Estimates for ideal, clean interfaces

Calculations on F-43m ZnS(110) on P-3m1 BaMg2As2(0001) with estimated r2SCAN+rVV10 yield a work of separation of 0.8 J/m².